Surrogate-model predictions

When Na3Pd4H9 (R-3m, rhombohedral) is calculated with ML-r2SCAN meta-GGA, the stiffness coefficient c13 is 45 GPa.

We ran ML-r2SCAN meta-GGA on OsV4In5 (P4/mmm) and found that its stiffness coefficient c13 is 71 GPa.

When CaHf4Cr4CuGe8 (P-1, triclinic) is calculated with ML-r2SCAN meta-GGA, the stiffness coefficient c13 is 47 GPa.

When Cu5WAl2 (I4/mmm, tetragonal) is calculated with ML-r2SCAN meta-GGA, the stiffness coefficient c13 is 148 GPa.